## LuTaO4 [C2/c], W on Ta's site
ML-r2SCAN with HSE06 band edges results
remark: further charges may be stable
charge-state transition level (0/+) referenced to the VBM: 3.86 eV

## AlPO4 [P-1, No. 2], O vacancy
ML-DD-RSH-CAM results
remark: further charges may be stable
charge-state transition level (0/+) referenced to the VBM: 4.36 eV